Surrogate-model predictions

At the surrogate HSE06 level, the nearest-neighbour configuration of one Li atom in an interstitial position and the Fe_i defect in α-Al2O3 (R-3c) shows a reaction energy gain for Fe_i(+1) + Li_i(+1) → Fe_i–Li_i(+2) of -0.25 eV. According to ML-predicted HSE06, interstitial Na next to interstitial vanadium (V, which isn't a vacancy) in monoclinic HfO2 (P21/c) has a binding energy (positive if they attract) (Na_i(+1) + vanadium_i(+3) → Na_i–vanadium_i(+4)) of -0.41 eV.